ScAs in P63mc, #186, temperature: 300 K by ML-DFT (r2SCAN) -> c-axis phonon thermal conductivity kph 19.2 W m⁻¹ K⁻¹
CaTbCuTe3 in P21/m, #11, temperature: 300 K by ML-r2SCAN+rVV10 -> c-axis phonon thermal conductivity kph 1.11 W m⁻¹ K⁻¹
MnGeF4 in C2/c, at 300 K by ML-DFT (r2SCAN) -> c-axis phonon thermal conductivity kph 1.63 W m⁻¹ K⁻¹
Rb3Sc4Co2Te3S6 in Pm, #6, temperature: 300 K by ML-DFT (r2SCAN) -> c-axis phonon thermal conductivity kph 0.98 W m⁻¹ K⁻¹